Approximate values: calculated results with some random noise added.

Q: What is the approximate DFT-r2SCAN energy barrier for three-dimensional migration for migration of the arsenic interstitial in cubic In2O3 (Ia-3, bixbyite, q=+5) (remark: r2SCAN's barrier changed by -0.31 eV from the smaller supercell to the larger, so it may not be converged in the cell's size; In r2SCAN a form with the displaced host atom further from the guest, or the host further rearranged, lies up to 0.2 eV below the lowest compact form)? A: about 1.25 eV.
Property: electron SBH shift; system: Sb_Ge at the a-Ti0.50(Si,Ge)0.50/Si0.5Ge0.5 contact (plane 4, site 3, 1 Ge + 3 Si neighbours, sample 4); approximate r2SCAN (VASP, relaxed, force limit: 0.01, spin orbit: False) value: about -0.6 eV.
Applied to Fd-3m LiZn(100) on Fm-3m PbS(100) (remark: this method failed a lab check: work of separation), approximate r2SCAN+rVV10 gives the work of separation W_sep as about 0.75 J/m^2.
We consider beryllium on the gallium site neighboring lithium on the gallium site (Be_Ga–Li_Ga) in monoclinic Ga2O3 (remark: the host may rearrange around Be_Ga–Li_Ga(+2); the host may rearrange around Be_Ga–Li_Ga(+1)), for which the approximate DFT-HSE06 (+2/+1) CTL below the CBM is about 3.64 eV.
In approximate DFT-r2SCAN, the E_rel (lowest found at r = 4.63 Å, q = -1, zero at the nearest pair) associated with carbon on the oxygen site neighboring tantalum on the zirconium site (C_O–Ta_Zr) in m-ZrO2 is 0.70 eV.
Method: approximate DFT-HSE06; property: complex binding energy (neutral pair from neutral constituents, isolated defects minus complex); structure: antimony at a substitutional site neighboring antimony at a substitutional site (Sb_Ge–Sb_Ge) in diamond-cubic Ge (Fd-3m); value: about -0.64 eV.
The approximate r2SCAN+rVV10 functional places the work of separation W_sep for Cu(001) on SnO(001) (litharge structure) (remark: this method failed a lab check: a work of adhesion's change between two substrates) at 1.1 J/m^2.
Using approximate DFT-HSE06, we find that the complex binding energy (Fermi level in the middle of the gap, isolated defects minus complex) for nitrogen on the boron site neighboring a vacant boron site (N_B–Va_B) in h-BN (remark: v_B can rearrange into a lower defect) is 2.16 eV.
